Estimates for ideal, clean interfaces

| Crystal | Method | Remark | Work of separation [J/m²] |
|---|---|---|---|
| LaSe (100)/Cu3Al (001) stack | surrogate r2SCAN+rVV10 | - | 1.65 |
| WTe2 (001)/monoclinic BiVO4 (110) stack | surrogate r2SCAN+rVV10 | this method failed a lab check: work of separation | 0.34 |
| film of Li (110) on WB (112) (α-MoB type) | surrogate r2SCAN+rVV10 | this method has passed no lab check, and failed one on pairs that react | 2.4 |
| Al (100)/Mg2NF (001) stack | surrogate r2SCAN+rVV10 | this method failed a lab check: work of separation | 1.47 |
| CaZn2P2 (10-11)/LaAsTe (001) stack | surrogate r2SCAN+rVV10 | - | 0.86 |
| TbN (100)/Na2HgO2 (001) stack | surrogate r2SCAN+rVV10 | - | 1.55 |
| ZrPtGe (001)/CuAl (10-1) stack | surrogate r2SCAN+rVV10 | - | 3.49 |
| P63/mmc Dy(0001) on F-43m SiGe(110) | surrogate r2SCAN+rVV10 | this method failed a lab check: work of separation | 2.97 |
| monoclinic Al2O3 (100)/PdSe2 (001) stack | surrogate r2SCAN+rVV10 | - | 0.42 |
| Ag (110)/Nd2O3 (01-11) stack | surrogate r2SCAN+rVV10 | this method failed a lab check: work of separation | 0.87 |
| Nb3Sn (111)/TiGa3 (101) stack | surrogate r2SCAN+rVV10 | - | 3.57 |
| CuS2 (100)/MnAl (001) stack | surrogate r2SCAN+rVV10 | - | 3.41 |
| HfMo2 (111)/K2S (111) stack | surrogate r2SCAN+rVV10 | this method failed a lab check: work of separation | 1.41 |
| Ba2HfS4 (110)/NaScO2 (0001) stack | surrogate r2SCAN+rVV10 | - | 0.46 |
| P-62m Pd2Si(0001) on P63/mmc Nb2GaC(0001) | surrogate r2SCAN+rVV10 | - | 4.59 |
| Sc3InN (100)/NdTe (100) stack | surrogate r2SCAN+rVV10 | - | 1.82 |